Values estimated by a neural network (not first-principles results)

We ran ML-HSE06 + SOC on InAs/In0.125Ga0.875Sb on GaAs(001) (remark: this method failed a lab check) and found that its VBO (InAs − In$_{0.125}$Ga$_{0.875}$Sb) is -0.83 eV. When Pd2B on diamond(111) is calculated with ML-r2SCAN, the interface energy is 3.59 J m-2.